Machine-learning estimates, not calculations

## germanium, K on Ge's site next to Sb on Ge's site
ML-predicted HSE06 results
Fermi-level-dependent binding energy at mid-gap: 0.75 eV

## silicon, Cu in place of one Si atom paired with Sc substituting for Si
ML-predicted HSE06 results
binding energy (positive if they attract) (Fermi level at mid-gap): 1.36 eV

## cubic BAs (F-43m), one Si atom in place of a host B atom immediately neighbouring the O_As substitutional defect
ML-predicted HSE06 results
binding energy for E_F pinned at the conduction band's bottom: 1.79 eV

## cuprite Cu2O, Hf_Cu substitution next to interstitial Fe
ML-estimated HSE06 results
binding energy (positive if they attract) (between neutral defects): 0.76 eV

## wurtzite GaN, complex of Hf on the Ga sublattice and the Fe-on-Ga substitution at nearest-neighbour separation
surrogate HSE06 results
E_B (neutral): 1.14 eV

## monoclinic ZrO2 (P21/c), Hf atom occupying a Zr site next to S at an O site
surrogate HSE06 results
binding energy for Hf_Zr(0) + S_O(+4) → Hf_Zr–S_O(+4): -0.01 eV

## diamond, Se at a C site beside N substituting for C
surrogate HSE06 results
energy released by the reaction N_C(-1) + Se_C(0) → N_C–Se_C(-1): 2.43 eV

## h-BN (P63/mmc), complex of Al on the B site and a Cr interstitial
ML-HSE06 results
binding energy evaluated at the valence band's top: 0.64 eV

## rutile TiO2 (P42/mnm), nearest-neighbor pair of an extra, interstitial Li atom and N at an O site
surrogate HSE06 results
energy released by the reaction N_O(-1) + Li_i(+1) → N_O–Li_i(0): 0.04 eV

## 4H-SiC (P63mc), extra N atom between lattice sites and substitutional Mg on the C site side by side
ML-HSE06 results
complex binding energy for total charge +1: 2.42 eV

## rutile GeO2, Li interstitial with the O vacancy as its nearest neighbour
estimated HSE06 results
binding energy when E_F lies at the valence band's top: -0.53 eV

## beta-Ga2O3 (C2/m), nearest-neighbor pair of a Sc_Ga substitution and Mo substituting for Ga
ML-estimated HSE06 results
binding energy at E_F = the host's own trapped hole's level: 0 eV

## Hf0.5Zr0.5O2 in hafnia's polar orthorhombic form, with Hf and Zr in alternate (001) planes, Al on Zr's site next to a vacancy of Zr
ML-HSE06 results
binding energy (attraction positive) for Al_Zr(-1) + v_Zr(0) → Al_Zr–v_Zr(-1): 0.94 eV

## 2H-MoS2, Ge on Mo's site next to Ta on Mo's site
estimated HSE06 results
neutral binding energy: -0.03 eV

## monoclinic HfO2 (P21/c), complex of C in place of one Hf atom and substitutional Li on the Hf sublattice
surrogate HSE06 results
equilibrium binding energy at mid-gap: 1.05 eV

## cubic GaAs, single As vacancy next to one Ti atom in place of a host Ga atom
ML-estimated HSE06 results
binding energy with the Fermi level at the valence band's top: 0 eV